Estimated by a model fitted to DFT

Compound & Symmetry & System & Theory & Remark & Result \\
\hline
zinc-blende SiGe & - & N–Mg defect pair (N_Si–Mg_Si), compositionally ordered alloy & ML-estimated HSE06 hybrid DFT & shallow levels aren't counted & trap depth E_c − E_t (1-/2-) 0.07 eV \\
c-indium(III) oxide & - & Be–C defect pair (Be_i–C_O) & ML-estimated HSE06 hybrid DFT & shallow levels aren't counted & trap depth E_c − E_t (8+/6+) 1.62 eV \\
InGaZnO4 (IGZO) & P2/m & W–Ti defect pair (W_Zn–Ti_Zn), compositionally ordered alloy & ML-estimated HSE06 hybrid DFT & shallow levels aren't counted & trap depth E_c − E_t (5+/4+) 1.37 eV \\
alpha-quartz silicon dioxide & - & H–vacancy defect pair (H_i–V_O) & ML-HSE06 hybrid DFT & shallow levels aren't counted & trap depth E_c − E_t (0/1-) 2.2 eV \\
A-type lanthana & - & Na–Zr defect pair (Na_i–Zr_La) & ML-predicted HSE06 hybrid DFT & shallow levels aren't counted & trap depth E_c − E_t (0/1-) 0.16 eV \\
2H-tungsten diselenide & - & Zr–Sr defect pair (Zr_W–Sr_W) & ML-predicted HSE06 hybrid DFT & shallow levels aren't counted & trap depth E_c − E_t (1-/2-) 0.57 eV \\
CuAu-I ordered InGaAs2 & - & Zr–I defect pair (Zr_In–I_As), compositionally ordered alloy & ML-HSE06 hybrid DFT & shallow levels aren't counted & trap depth E_c − E_t (3+/1+) 0.22 eV \\
beta-silicon nitride & - & vacancy–Y defect pair (V_Si–Y_Si) & ML-HSE06 hybrid DFT & shallow levels aren't counted & trap depth E_c − E_t (0/1-) 4.43 eV \\